Output of a DFT surrogate for possibly hypothetical materials

[ML-HSE06 with spin–orbit coupling] InAs0.75P0.25/InAs0.75Sb0.25 on GaSb(001) (remark: this method failed a lab check): valence band offset of InAs0.75P0.25 with respect to InAs0.75Sb0.25 = -0.3 eV